Rough figures, taken from calculations and perturbed at random

crystal	space group	system	functional	remark	result
4H-SiC	-	Ge_Si-B_Si pair	approximate HSE	-	binding energy (positive if they attract) (B_Si(-1) + Ge_Si(0) → B_Si–Ge_Si(-1)) 0.16 eV
2H-WSe2	-	V_Se-V_Se pair	approximate HSE	-	transition level above valence band (0/-1) 1.09 eV
hafnon (HfSiO4)	-	Y_Hf-P_Si pair	approximate HSE	-	transition level above valence band (0/-2) 5.54 eV
ordered Hf0.5Zr0.5O2	Pc	Ti_Hf-N_O pair, alloy with ordered site occupancy	approximate HSE	the host may rearrange around N_O–Ti_Hf(+5); the host may rearrange around N_O(+5); N_O(+5) may not be converged	binding energy (positive if they attract) (N_O(+5) + Ti_Hf(0) → N_O–Ti_Hf(+5)) 1.25 eV
alpha-Al2O3	R-3c	F on O's site next to F on O's site	approximate HSE	-	binding energy (positive if they attract) (F_O(+1) + F_O(+1) → F_O–F_O(+2)) -0.57 eV
α-quartz SiO2	P3221	Mg on Si's site next to interstitial H	approximate HSE	-	binding energy (positive if they attract) (Mg_Si(-2) + H_i(+1) → Mg_Si–H_i(-1)) 3.29 eV
wurtzite GaN	P63mc	Cd on Ga's site next to Ge on Ga's site	approximate HSE	-	binding energy (positive if they attract) (Fermi level at the valence band's top) 0.18 eV
zincblende ZnTe	-	hydrogen diffusing interstitially, +1 charge state	approximate r²SCAN	-	migration barrier (in all three dimensions) 0.89 eV
diamond cubic Si	Fd-3m	C_i-In_Si pair	approximate HSE	-	binding energy (positive if they attract) (between neutral defects) 1.63 eV
ordered crystalline InGaZnO4	-	nitrogen diffusing interstitially, -1 charge state	approximate r²SCAN	-	migration barrier (along [0 1 0]) 1.44 eV
monoclinic HfO2	P2_1/c	Sn_Hf-La_Hf pair	approximate HSE	-	binding energy (positive if they attract) (Fermi level at the conduction band's bottom) -0.36 eV
cubic Y2O3	-	V_Y-Al_Y pair	approximate HSE	-	binding energy (positive if they attract) (Al_Y(0) + v_Y(-3) → Al_Y–v_Y(-3)) 0.3 eV